Surrogate-model predictions

| Compound | Symmetry | Case | Method | Remark | Result |
|---|---|---|---|---|---|
| HfZrO4 | Pc | I on O's site next to Mg on Hf's site, an ordered alloy | ML-predicted HSE06 | shallow levels aren't counted | (3+/5+) level relative to the valence band maximum 0.65 eV |
| tungstenite (tungsten(IV) sulfide) | No. 194 | Na substituting for W next to Cd substituting for W | ML-predicted HSE06 | shallow levels aren't counted | (3−/2−) level relative to the valence band maximum 1.19 eV |
| zincblende gallium monoarsenide | - | vanadium interstitial defect next to a Fe interstitial defect | estimated HSE06 | shallow levels aren't counted | (0/+) level relative to the valence band maximum 1.11 eV |
| 4H-carborundum | - | vanadium substituting for C next to B substituting for Si | ML-HSE06 | shallow levels aren't counted | (−/0) level relative to the valence band maximum 2.58 eV |
| B1 magnesium monoxide | - | Cu interstitial defect next to Ti substituting for Mg | surrogate HSE06 | shallow levels aren't counted | (−/0) level relative to the valence band maximum 5.82 eV |
| beta-gallium sesquioxide | No. 12 | Ge substituting for Ga next to B substituting for Ga | ML-predicted HSE06 | shallow levels aren't counted | (+/2+) level relative to the valence band maximum 0.29 eV |
| beta-trisilicon tetranitride | No. 176 | Ca substituting for Si next to B substituting for Si | ML-HSE06 | shallow levels aren't counted | (0/+) level relative to the valence band maximum 0.37 eV |
| BN | F-43m | Hf on B's site next to Mg on B's site | ML-HSE06 | shallow levels aren't counted | (0/+) level relative to the valence band maximum 0.45 eV |
| diamond cubic Si | Fd-3m | S on Si's site next to interstitial Na | surrogate HSE06 | shallow levels aren't counted | (0/+) level relative to the valence band maximum 1.04 eV |
| orthorhombic HfO2 (hafnium(IV) oxide) | No. 29 | Na interstitial defect next to N substituting for O | estimated HSE06 | shallow levels aren't counted | (2−/0) level relative to the valence band maximum 5.77 eV |
| monoclinic zirconium(IV) oxide | - | O-on-Zr antisite next to Be substituting for Zr | estimated HSE06 | shallow levels aren't counted | (0/+) level relative to the valence band maximum 1.33 eV |
| InGaZnO4 | P2/m | Cd on Ga's site next to Zn on Ga's site, an ordered alloy | estimated HSE06 | shallow levels aren't counted | (0/+) level relative to the valence band maximum 0.11 eV |